Calculated results with some random noise added

Compound; Case; Method; Remark; Migration energy (along [0 1 0]) [eV]
θ-Al2O3; interstitial Hf atoms carrying total charge +4; approximate HSE06; "The lowest form distorts the whole of the smaller supercell, so paths through it had only the larger one's lighter search; In r2SCAN a form with the displaced host atom further from the guest, or the host further rearranged, lies up to 0.3 eV below the lowest compact form"; 1.96